Calculated results with some random noise added

Within approximate r2SCAN, interstitial Zn, q = +2 in Hf0.5Zr0.5O2 in hafnia's polar orthorhombic form, with Hf and Zr in alternate (001) planes is found to have a migration enthalpy (along [1 0 0]) of 1.56 eV.

Within approximate r2SCAN, vacancy-mediated Pt diffusion in TiC (space group Fm-3m) (rock-salt, on Ti's site, paired with a vacancy of Ti) (remark: The search reached its limit of time before it had tried every likely hop, so a lower path is likelier than usual; In r2SCAN the search met a form with two or more host atoms on other elements' sites, 3.2 eV under the path's top; The C atoms round a vacancy of Ti can bond to each other in many ways, of which a search meets only some) is found to have a kinetic barrier to long-range diffusion (in all three dimensions) of 5.98 eV.

Within approximate r2SCAN, Cl on the Se site paired with a Se vacancy carrying total charge +3 in ZnSe (zinc-blende) (remark: The guest and the vacancy have formal charges of one sign, so they may repel, and be kept together only by the definition) is found to have a diffusion barrier (in all three dimensions) of 1.23 eV.

Within approximate r2SCAN, interstitial Fe diffusion in Ge (space group Fd-3m) (diamond-cubic, charge 0, unpaired electrons: 2) (remark: The search reached its limit of time before it had tried every likely hop, so a lower path is likelier than usual; By the program's test, r2SCAN's top is a crossing of two electronic states, and not a smooth saddle) is found to have a hopping barrier for long-range diffusion (in all three dimensions) of 0.23 eV.

S(i) [0] in GeO2 (space group P3121) (α-quartz) was studied in approximate r2SCAN, where its migration barrier (along [0 0 1]) equals 1.25 eV.

Within approximate r2SCAN, the +2 state of diffusing Ca interstitials in BeO (space group P63mc) (wurtzite) (remark: r2SCAN's barrier changed by +0.30 eV from the smaller supercell to the larger, so it may not be converged in the cell's size) is found to have a migration barrier (within the (0 0 1) plane) of 1.7 eV.

Interstitially diffusing Li [+1] in bixbyite In2O3 was studied in approximate HSE06, where its long-range migration barrier (in all three dimensions) equals 0.71 eV.

Within approximate r2SCAN, Zn_int, q = +2 in anatase TiO2 is found to have a diffusion barrier (in all three dimensions) of 0.67 eV.

Within approximate HSE06, S in interstitial configuration, q = -2 in Si3N4 (space group P63/m) (β-phase) is found to have a kinetic barrier to long-range diffusion (along [0 0 1]) of 0.18 eV.

Within approximate r2SCAN, migration of interstitial Zn in AlAs (space group F-43m) (zinc-blende, charge 0) is found to have a migration enthalpy (in all three dimensions) of 1.05 eV.

P in interstitial configuration [+5] in CaF2 (fluorite-type) was studied in approximate HSE06 (remark: 7 of the search's elastic bands or relaxations gave no result, which could hide a lower path; In r2SCAN a form with the displaced host atom further from the guest, or the host further rearranged, lies up to 0.1 eV below the lowest compact form; In r2SCAN the search met a form with two or more host atoms on other elements' sites, 2.6 eV under the path's top), where its hopping barrier for long-range diffusion (in all three dimensions) equals 3.09 eV.

Within approximate HSE06, Sn interstitial [+4] in InGaZnO4 (ordered crystalline) (remark: In r2SCAN a form with the displaced host atom further from the guest, or the host further rearranged, lies up to 0.9 eV below the lowest compact form) is found to have a hopping barrier for long-range diffusion (along [0 1 0]) of 1.5 eV.